crystal	symmetry	theory	predicted Eg [eV]
Mo₂BiAgO₈	C2/m, #12	ML-DD-r²SCANH with spin-orbit coupling	3.86